Q: What does ML-r²SCAN give for tetragonal Pd₄AgTe₅ [P4/mmm, no. 123]?
A: The shear wave velocity is 1.5 km/s.

Q: What does ML-r²SCAN give for orthorhombic Ti₂Nb₃B₆ [Amm2, no. 38]?
A: The unscreened plasma energy (minimum over polarisation directions) is 3.4 eV.